tetragonal BaMnC [P4/nmm] by ML-r²SCAN+rVV10 -> reflectance (633 nm) 44 %